Properties predicted by machine learning for known or invented materials

compound  symmetry  case  functional  result
Zr₁₆PuK₅S₂₈(010) surface  C2/m  -  an ML model of the study of adsorption in HSE06+D4 (starting from r2SCAN's structures)  adsorption energy of OH by HSE06+D4 -1.1 eV
LaZrBi  F-43m  (100) surface  ML-r²SCAN  adsorption energy of OOH by r2SCAN 1.7 eV
AlCu₃Y₂(10-11) surface  P6₃/mmc  -  ML-RPBE  adsorption energy of S by RPBE -2.9 eV
Al₂Te₅(310) surface  C2/c  -  an ML model of the study of adsorption in HSE06+D4 (starting from r2SCAN+rVV10's structures)  adsorption energy of CO by HSE06+D4 -0.4 eV